Estimates, from a fitted model

Columns: ML-estimated volume per atom [Å³]; ML-estimated shear modulus [GPa]; ML-estimated heat of formation [eV/atom]
NaGaF4 is 12.5 23.4 -3.01
YNiP2 is 16.3 74 -1.13
Ba3SiGe6O8N6 is 14.6 52 -1.68
Eu3FeNi7 is 15.8 40.5 -0.21
ErK3F6 is 18.4 16.7 -3.58
NbCl12N3O4F4 (P21/c) is 21 4.77 -0.62
Sn5Br is 29 13.3 -0.25
LiZn3Ni2O6 is 9.6 65 -1.65
NHCl is 15.5 4.71 0.05
YbSCl is 25 18.3 -2.39
CsSn10 is 31 13.5 -0.14
CeSbPd5 is 17.8 45.8 -0.72
W3La2Si15O15 is 14.6 74 -1.87
BiNaNCl3O3 is 19.4 10.1 -0.94
Al3Se4 is 25 20.0 -1.14
Na2Zn3(GeS4)2 is 22 17.1 -0.90
BiMnTb is 24 32.3 -0.59
N5H3FeO3Se is 12.4 11.9 -0.33
Al3BaS6 is 23 21.3 -1.65
MnSbTe2I is 32 13.2 -0.35
GaBi4P2H10ClO is 16.6 9.3 -0.20
Cr3Li2O10 is 13.0 16.1 -1.77
PdNdSi is 20 37.8 -0.99
Ga2Pr4KIO12 is 14.3 49.8 -2.79
C5H9N3PtTe2 is 13.2 7.6 -0.01
Ba2CrCuO6 is 14.6 33.4 -2.27
Rb2Ho2Ag2S5 is 25 22.9 -1.56
BaCu4P6O18 is 12.7 28.1 -2.21
Rb2MnTe2O6 is 18.0 19.0 -1.64
MnRb2KF7 is 16.8 13.8 -2.93
InSi22 is 21 49.8 0.01
RbInP0.9V0.1HO5 is 13.6 29.3 -2.14